# Output of a DFT surrogate for possibly hypothetical materials

* Cd1 Ce1 I9 Li2 (P2/c): ML-r2SCAN+rVV10 hole mass 2.1 m_e
* a-(Si0.67Zr0.3Hf0.03)O2: ML-r²SCAN (remark: a learned potential made the glass) static dielectric constant 7.2
* Ca5 Ge1 P2 (P21/m), vacancy on the germanium sublattice (V_{Ge}), at the chemical potential limit most favorable to the defect: ML-r2SCAN with HSE06 band edges (remark: further charges may be stable) formation energy with Fermi level in mid gap 0.9 eV
* Co4 Pd1 S8 (C2/m): ML-HSE06 predicted band gap 0.0 eV
* rhombohedral SmOF, Mg replacing Sm, Δμ at the growth limit of lowest defect ΔH_f: ML-r2SCAN with HSE06 band edges (remark: further charges may be stable) formation energy with Fermi level in mid gap 0.8 eV
* P42/nmc HfO2(101) on P42/n Ag4SiO4(101): ML-r2SCAN+rVV10 with HSE06 band edges valence offset (film less substrate) -1.4 eV
* LaSc0.75Y0.25O3/KTaO3 heterojunction on SrTi0.75Sn0.25O3(001): an ML model of a dielectric-dependent hybrid + SOC (remark: this method failed a lab check) electron barrier from the first layer into the second -2.8 eV
* Cu7 Mg6 Mn2 Te13 (C2/c): ML-G0W0 with spin-orbit coupling predicted band gap 1.3 eV